Please note that all values here are machine-learned estimates of the indicated method's results, not actual calculations or measurements. Some random noise has been added.

The surrogate HSE06 result for the pair stabilization energy (energy saved by combining two neutral defects into a neutral complex) of orthorhombic Si2N2O containing the Mo interstitial and S substituting for O as nearest neighbours is 0.9 eV.
The surrogate r2SCAN result for the relaxed separation work of a film of Ta(110) on BaO-ended cubic perovskite-type BaTiO3(001) with S at an areal density of 8.4 nm^-2 at the interface (remark: not checked against measurements) is about 0.69 J/m2.
We report the surrogate HSE06 binding energy (cost of moving the two defects far apart, all species neutral) for the first-neighbour pair formed by P on the Si sublattice and an extra Zn atom between lattice sites in SiGe, ordered as zinc blende (the real alloy is random) as 0.58 eV.
As for a single P atom replacing Ge with one As atom in place of a host Ge atom as its nearest neighbour in SiGe (F-43m) (remark: all defects neutral), the pair binding energy with surrogate HSE06 comes out at about 0.3 eV.
[surrogate r2SCAN] The bulk-to-interface segregation energy for the Nb_i defect at the interface between YB2 and Si(111) (remark: an idealized interface) is about -1.1 eV.
We report the surrogate HSE06 defect-pair binding energy (all species neutral, positive for attraction) for an empty O lattice site as a nearest neighbour of the W-on-Ga substitution in Ga2O3 as -0.67 eV.
For the binding energy (cost of moving the two defects far apart, all species neutral) for an extra Mn atom between lattice sites in the first coordination shell of one La atom in place of a host Si atom in SiGe, ordered as zinc blende (the real alloy is random), the surrogate HSE06 value is 1.90 eV.
The surrogate HSE06 functional places the cumulative binding energy for the CGa2V complex in silicon (remark: all defects neutral) at about 3.00 eV.
In the case of a complex of substitutional Ca on the Ga site and Ba substituting for Ga at nearest-neighbour separation in InGaAs2, the binding energy (neutral pair relative to its separate neutral parts, positive if bound) from surrogate HSE06 is 0.1 eV.
This section concerns substitutional Mg paired with an extra Na atom between lattice sites at nearest-neighbour distance in silicon, whose neutral-state binding energy in surrogate HSE06 is about 1.9 eV.
The value we adopt for the surrogate r2SCAN+rVV10 work of separation (relaxed separated slabs minus the joined interface, per unit area, with the impurity on its preferred side) of RuAl(110) deposited over 12.7 atoms/nm² of C on β-silicon nitride-type Si3N4(10-10) (remark: this method failed its lab check) is 1.9 J/m2.
Surrogate HSE06 puts the binding energy for a defect pair in SiGe with the Ag_i defect next to the Re-on-Si substitution (remark: all defects neutral) at 1.5 eV.
